Surrogate-model predictions

With ML-predicted HSE06, we obtain for Al on Hf's site next to interstitial Cu in monoclinic HfO2 (space group P21/c) (remark: shallow levels aren't counted) a (0/+) thermodynamic transition level above the valence band edge of 2.87 eV. With ML-estimated HSE06, we obtain for the iodine–nitrogen complex (I_Si–N_i) in 4H-SiC (remark: shallow levels aren't counted) a (0/+) thermodynamic transition level above the valence band edge of 1.84 eV.